crystal & symmetry & functional & inverse volume compressibility [GPa] \\
\hline
Dy₅O₄(SeO₃)₂Cl₃ & C2/m & ML-r²SCAN & 65 \\